BaCu3Sc4O12 in Im-3 was studied in ML-r2SCAN, where its absorption of a small sphere in water (700 to 1350 nm) equals 3.11 μm²/μm³.
PdAl<sub>8</sub> intermetallic in Cm was studied in ML-r2SCAN, where its absorption of a small sphere in water (700 to 1350 nm) equals 1.40 μm²/μm³.
ScP<sub>2</sub> (scandium phosphide) in P4/nmm was studied in ML-r2SCAN, where its absorption of a small sphere in water (700 to 1350 nm) equals 6.60 μm²/μm³.
Within ML-r2SCAN, Zr<sub>2</sub>Rh<sub>5</sub>Pt intermetallic in Pbam is found to have an absorption of a small sphere in water (700 to 1350 nm) of 3.93 μm²/μm³.
BiTa<sub>6</sub>C<sub>3</sub>S<sub>6</sub> in C2/m was studied in ML-r2SCAN, where its absorption of a small sphere in water (700 to 1350 nm) equals 8.38 μm²/μm³.
Within ML-r2SCAN, Zr2PtGa3 in Cm is found to have an absorption of a small sphere in water (700 to 1350 nm) of 5.19 μm²/μm³.
Ti7Nb4BiO20 in Im-3m was studied in ML-r²SCAN+U, where its absorption of a small sphere in water (700 to 1350 nm) equals 10.2 μm²/μm³.
Rb2YbIr2S7 in I4/mmm was studied in ML-r2SCAN, where its absorption of a small sphere in water (700 to 1350 nm) equals 7.09 μm²/μm³.
Within ML-r2SCAN, MgAg<sub>2</sub>Ge<sub>3</sub>Pt<sub>3</sub>Au<sub>12</sub> in I4/mmm is found to have an absorption of a small sphere in water (700 to 1350 nm) of 3.54 μm²/μm³.
Within ML-r²SCAN+rVV10, InGaBi<sub>2</sub> intermetallic in P4/nmm is found to have an absorption of a small sphere in water (700 to 1350 nm) of 2.44 μm²/μm³.
Within ML-r2SCAN, Y<sub>6</sub>NiIr<sub>5</sub> intermetallic in Cmmm is found to have an absorption of a small sphere in water (700 to 1350 nm) of 4.73 μm²/μm³.
Within ML-r2SCAN, Pd<sub>2</sub>Be<sub>2</sub>Ag<sub>3</sub> intermetallic in P3 is found to have an absorption of a small sphere in water (700 to 1350 nm) of 3.85 μm²/μm³.
LaPtYAu in R3m was studied in ML-r2SCAN, where its absorption of a small sphere in water (700 to 1350 nm) equals 5.79 μm²/μm³.
Ni<sub>3</sub>GaH (nickel gallium hydride) in Pm-3m was studied in ML-r2SCAN, where its absorption of a small sphere in water (700 to 1350 nm) equals 3.66 μm²/μm³.
Pt<sub>3</sub>Sn<sub>2</sub> intermetallic in Ibam was studied in ML-r2SCAN, where its absorption of a small sphere in water (700 to 1350 nm) equals 5.42 μm²/μm³.
Within ML-r2SCAN, Sr<sub>2</sub>MgAg intermetallic in Amm2 is found to have an absorption of a small sphere in water (700 to 1350 nm) of 4.98 μm²/μm³.
Ca<sub>2</sub>Pt<sub>7</sub>InGa<sub>3</sub> intermetallic in I-4m2 was studied in ML-r2SCAN, where its absorption of a small sphere in water (700 to 1350 nm) equals 4.39 μm²/μm³.
TaNbP<sub>2</sub>W in Pmma was studied in ML-r2SCAN, where its absorption of a small sphere in water (700 to 1350 nm) equals 4.13 μm²/μm³.
Ti<sub>4</sub>AlC<sub>2</sub>Sb in P-6m2 was studied in ML-r2SCAN, where its absorption of a small sphere in water (700 to 1350 nm) equals 5.42 μm²/μm³.
Within ML-r2SCAN, YW<sub>3</sub>Si<sub>2</sub> (yttrium tungsten silicide) in P6/mmm is found to have an absorption of a small sphere in water (700 to 1350 nm) of 4.93 μm²/μm³.
Within ML-r2SCAN, Li<sub>2</sub>Y<sub>2</sub>Si<sub>3</sub> (lithium yttrium silicide) in Cmcm is found to have an absorption of a small sphere in water (700 to 1350 nm) of 5.05 μm²/μm³.
La<sub>2</sub>Ag<sub>3</sub>GaAl<sub>4</sub> intermetallic in P-4m2 was studied in ML-r2SCAN, where its absorption of a small sphere in water (700 to 1350 nm) equals 6.91 μm²/μm³.
Within ML-r2SCAN, VZn<sub>3</sub>AgBRh<sub>5</sub> in P3m1 is found to have an absorption of a small sphere in water (700 to 1350 nm) of 3.92 μm²/μm³.
Within ML-r2SCAN, Sc<sub>5</sub>IrAu<sub>4</sub> intermetallic in P4/mmm is found to have an absorption of a small sphere in water (700 to 1350 nm) of 8.09 μm²/μm³.